| Compound | Space group | Method | Result |
|---|---|---|---|
| tetragonal La2TiPdAs2O2 | P-4m2, no. 115 | ML-r2SCAN | A^U 0.48 |
| Nd2Ga10Co3Rh4I | Cmmm | ML-r2SCAN | imaginary part of the dielectric constant due to interband transitions at 1.5 eV 21.8 |